A fitted model's guesses for possibly hypothetical materials (not first-principles results)

Calculations on As2NiTc (space group P63/mmc) with ML-DFT (r2SCAN) yield an interband contribution to ε2 at 1.5 eV of 23.8.

Calculations on Ga2Rh2Y (space group P4/nmm) with ML-DFT (r2SCAN) yield an interband contribution to ε2 at 1.5 eV of 22.5.

Calculations on Ti3V3In6Ga2Ir18 (space group P4/mmm) with ML-DFT (r2SCAN) yield an interband contribution to ε2 at 1.5 eV of 34.7.

With ML-DFT (r2SCAN), we obtain for ORhS2 (space group R-3m) an interband contribution to ε2 at 1.5 eV of 9.9.

Calculations on YTiMg (space group Cmcm) with ML-DFT (r2SCAN) yield an interband contribution to ε2 at 1.5 eV of 27.5.

With ML-DFT (r2SCAN), we obtain for Co2Si12ThY2 (space group P4/mnc) an interband contribution to ε2 at 1.5 eV of 32.7.

Calculations on Ba2PdSb2 (space group C2/m) with ML-r2SCAN+rVV10 yield an interband contribution to ε2 at 1.5 eV of 9.9.

Calculations on Ca10Mg3Zr5H2Rh20 (space group C222) with ML-DFT (r2SCAN) yield an interband contribution to ε2 at 1.5 eV of 18.0.

With ML-DFT (r2SCAN), we obtain for As2Pd3Ru3Sc4Sr (space group I-4m2) an interband contribution to ε2 at 1.5 eV of 20.4.

Calculations on Ga7La3 (space group C2/m) with ML-DFT (r2SCAN) yield an interband contribution to ε2 at 1.5 eV of 29.8.

With ML-DFT (r2SCAN), we obtain for BNPtTi2 (space group R-3m) an interband contribution to ε2 at 1.5 eV of 24.6.

With ML-DFT (r2SCAN), we obtain for Ba2CCoNi (space group P4/mmm) an interband contribution to ε2 at 1.5 eV of 14.2.